Surrogate-model predictions

| crystal | system | method | binding energy (positive if they attract) (La_Al(0) + Se_O(0) → La_Al–Se_O(0)) [eV] |
|---|---|---|---|
| alpha-Al2O3 | substitutional Se on the O site and La on the Al sublattice on neighbouring sites | ML-estimated HSE06 | 0.36 |